Output of a DFT surrogate for materials that may not exist:

We ran ML-r2SCAN+rVV10 on monoclinic ThSiS4 in P21/c (temp. 300 K) and found that its 100 × κ_C/(κ_P + κ_C) is 7.1. We ran ML-r2SCAN+U on trigonal CsFe3(SO3)2F6 in P-3m1 (temp. 300 K) and found that its 100 × κ_C/(κ_P + κ_C) is 22.4.